Rb2CdAu4O4 (space group Ibam) by ML-r²SCAN -> ZPVE 39 meV atom⁻¹
Ba2PbHf2O7 (space group No. 129) by ML-r²SCAN -> ZPVE 49 meV atom⁻¹
Ag2MnGeTe2S2 (space group C2) by ML-r²SCAN -> ZPVE 27 meV atom⁻¹
CsLaS2 (space group No. 14) by ML-r2SCAN+rVV10 -> ZPVE 25 meV atom⁻¹